These calculated values have been blurred a little, so none is exact.

In this work, the migration energy (E$_m$) for three-dimensional transport for $\mathrm{Ti_{i}}$ diffusion in zincblende AsB (#216, +1 charge state, unpaired electrons: 3) (remark: If the spin changes on the way, to 1 unpaired electrons, the barrier in r2SCAN could be as low as 2.75 eV; If the spin changes on the way, to 1 unpaired electrons, the barrier in HSE06 could be as low as 2.76 eV) at the approximate HSE06 level is about 3.42 eV.
In the case of $\mathrm{S_{i}}$ diffusion in hexagonal La$_2$O$_3$ (#164, +2 charge state), the (0 0 1) in-plane migration barrier from approximate r2SCAN is 0.9 eV.
In approximate HSE06, the (0 0 1) in-plane migration barrier associated with $\mathrm{He_{i}}$ diffusion in rhombohedral FOY (#166, neutral) is 2.21 eV.
The entry for vacancy-mediated tantalum diffusion on the germanium sublattice in rutile GeO$_2$ (#136, -3 charge state) records the approximate HSE06 migration energy (E$_m$) parallel to [0 0 1] as 4.4 eV.
What does approximate HSE06 give for the migration energy (E$_m$) for three-dimensional transport of As migration by the interstitial mechanism in CdTe (F-43m, zinc-blende, charge -1)? 0.16 eV.
In the case of Cl migration by the vacancy mechanism in Y3Al5O12 (Ia-3d, garnet, on O's site, paired with a vacancy of O, charge +1) (remark: At the highest saddle the closed shell isn't the lowest electronic state), the migration energy (E$_m$) for three-dimensional transport from approximate HSE06 is 3.7 eV.
The migration energy (E$_m$) for three-dimensional transport obtained with approximate r2SCAN for $\mathrm{Al_{i}}$ diffusion in fluorite-type CaF$_2$ (#225, +1 charge state) is 1.34 eV.
We report the approximate r2SCAN (0 0 1) in-plane migration barrier for $\mathrm{Be_{i}}$ diffusion in rhombohedral FOY (#166, +2 charge state) as 0.8 eV.
We consider $\mathrm{S_{i}}$ diffusion in zincblende GaP (#216, neutral), for which the approximate r2SCAN migration energy (E$_m$) for three-dimensional transport is 0.91 eV.
Evaluating the migration energy (E$_m$) for three-dimensional transport for vacancy-mediated manganese diffusion on the rhodium sublattice in fcc Rh (#225) with approximate r2SCAN gives 1.9 eV.
Modelling $\mathrm{Na_{i}}$ diffusion in zincblende GaP (#216, +1 charge state) with approximate r2SCAN, one finds that the migration energy (E$_m$) for three-dimensional transport is about 1.10 eV.
At the approximate r2SCAN level, the migration energy (E$_m$) for three-dimensional transport for $\mathrm{Zr_{i}}$ diffusion in zincblende AsGa (#216, +2 charge state, unpaired electrons: 2) (remark: The search reached its limit of time before it had tried every likely hop, so a lower path is likelier than usual; If the spin changes on the way, to 0 unpaired electrons, the barrier in r2SCAN could be as low as 1.20 eV; If the spin changes on the way, to 0 unpaired electrons, the barrier in HSE06 could be as low as 1.32 eV) is 1.91 eV.
Q: What is the approximate r2SCAN (0 0 1) in-plane migration barrier for $\mathrm{Au_{i}}$ diffusion in rhombohedral FOY (#166, -1 charge state) (remark: In r2SCAN a form with the displaced host atom further from the guest, or the host further rearranged, lies up to 0.4 eV below the lowest compact form)? A: 0.44 eV.
The migration energy (E$_m$) for three-dimensional transport obtained with approximate HSE06 for Ga migration by the vacancy mechanism in MgO (Fm-3m, rock-salt, on Mg's site, paired with a vacancy of Mg, charge -1) is about 1.8 eV.
When Ge migration by the interstitial mechanism in BAs (F-43m, zinc-blende, charge +2) (remark: In r2SCAN a form with the displaced host atom further from the guest, or the host further rearranged, lies up to 0.7 eV below the lowest compact form) is treated with approximate HSE06, the migration energy (E$_m$) for three-dimensional transport is about 2.0 eV.
Based on approximate r2SCAN, the migration energy (E$_m$) for three-dimensional transport for $\mathrm{He_{i}}$ diffusion in bcc Nb (#229) is estimated at about 0.1 eV.
Approximate r2SCAN predicts the migration energy (E$_m$) for three-dimensional transport for $\mathrm{Si_{i}}$ diffusion in bixbyite O$_3$Y$_2$ (#206, neutral) to be about 1.39 eV.
The (0 0 1) in-plane migration barrier obtained with approximate r2SCAN for Hf migration by the interstitial mechanism in SnO (P4/nmm, tetragonal, charge +2) (remark: r2SCAN's barrier changed by +0.37 eV from the smaller supercell to the larger, so it may not be converged in the cell's size; In r2SCAN a form with the displaced host atom further from the guest, or the host further rearranged, lies up to 0.5 eV below the lowest compact form) is 2.05 eV.
